Task: estimate the ML-r2SCAN+rVV10 result for CrF₁₂N₄O₄Pd (Pmc2₁).
Answer: electron effective mass m* 21.8 mₑ